Machine-learning estimates, not calculations

Compound; Theory; Work of separation [J/m²]
P63mc CdSe(0001)A on R-3m RbLaS2(0001); ML-r2SCAN+rVV10; 0.2
trigonal Ni2In3(0001) covered by cubic HfN(100); ML-r2SCAN+rVV10; 1.8
P-62m Pd2Ge(11-21) on Pm-3m ZrRh3(111); ML-r2SCAN+rVV10; 3.7